| Crystal | Space group | System | Method | Remark | E_vac − E_VBM [eV] |
|---|---|---|---|---|---|
| BiCu2SbSe4 | P3m1 | (0001) surface | ML-r²SCAN+D4 | - | 4.99 |
| RbTl2GeS3 | C2/m | (2 0 1) surface | ML-r²SCAN+rVV10 | - | 4.36 |
| AlTiTaO6 | P42nm | (1 1 0) surface | ML-r2SCAN meta-GGA | - | 7.84 |
| Zn3B3N5 | P-1 | (0 1 0) surface | ML-r2SCAN meta-GGA | - | 5.09 |
| Na4WO5 | C2/c | (1 1 1) surface | ML-r2SCAN meta-GGA | - | 4.32 |
| KInAs2O7 | P-1 | (101) surface | ML-r²SCAN+rVV10 | - | 6.83 |
| TlSe | Iba2 | (010) surface | ML-r²SCAN+rVV10 | - | 5.05 |
| Rb4ZrS4 | P42/nmc | (1 1 0) surface | ML-r2SCAN meta-GGA | - | 4.29 |
| Mg4TiN4 | P4 | (0 0 1) surface | ML-r2SCAN meta-GGA | - | 3.82 |
| Y4Er2Hg3O12 | P2221 | (110) surface | ML-r2SCAN meta-GGA | 4f levels left out | 5.49 |
| NaMnTaO4 | Pnma | (1 0 1) surface | ML-r²SCAN+U | - | 4.10 |
| In2Ti2O7 | Cmc21 | (0 1 0) surface | ML-r²SCAN+rVV10 | - | 7.44 |
| Cs4P2Se9 | C2/c | (010) surface | ML-r²SCAN+rVV10 | - | 4.36 |
| MgCa2O3 | P63mc | (10-10) surface | ML-r2SCAN meta-GGA | - | 4.18 |
| Mg2GeS4 | Cm | (2 0 -1) surface | ML-r2SCAN meta-GGA | - | 6.19 |
| CaMg2F6 | P-31m | (10-11) surface | ML-r2SCAN meta-GGA | - | 8.80 |
| BaNi4S9 | P2/c | (100) surface | ML-r²SCAN+U | - | 4.82 |
| Sn2GeSe4 | P212121 | (1 0 0) surface | ML-r²SCAN+rVV10 | - | 5.27 |
| Rb4SeO5 | I4 | (110) surface | ML-r2SCAN meta-GGA | - | 2.84 |
| Cd2(SeO3)(SeO4) | P21 | (2 0 -1) surface | ML-r2SCAN meta-GGA | - | 7.26 |
| Li6Sn5As4Se4O4 | P-3m1 | (01-11) surface | ML-r2SCAN meta-GGA | - | 4.69 |
| AgMoSbO6 | P-31c | (21-31) surface | ML-r2SCAN meta-GGA | - | 6.55 |
| Ba2As2O7 | Pnma | (101) surface | ML-r²SCAN+rVV10 | - | 5.52 |
| Mg2Sr2AsPH2 | P21/m | (1 0 -1) surface | ML-r²SCAN+rVV10 | - | 3.81 |